Predictions of a model fitted to DFT for real and hypothetical materials:

Calculations on C12H8HgN8 in C2/c with ML-r2SCAN+rVV10 yield a CBM effective mass of 4.5 m₀. With ML-hybrid DFT (HSE06), we obtain for Vac_O in Y2MgVO6 in C2/m (remark: further charges may be stable) a trap level E_t − E_v (0/−1) of 2.60 eV. With ML-r2SCAN+rVV10 with HSE06 band edges, we obtain for P4/mmm Ba2Nb5O9(001) on R-3 Zn2SiO4(21-31) (remark: this method failed a lab check) an electron injection barrier of 0.91 eV. With ML-r2SCAN+rVV10, we obtain for amorphous Ga0.75In0.15Sn0.1Ox (remark: a learned potential made the glass) a Young's modulus of elasticity of 121 GPa.